Estimates for ideal, clean interfaces

ML-r²SCAN+rVV10 gives orthorhombic YGe(010)/tetragonal TaO2(110) a separation work of 1.83 J/m².
ML-r²SCAN+rVV10 gives bcc Na(110)/cubic C(111) (remark: this method failed a lab check: work of separation) a separation work of 1.57 J/m².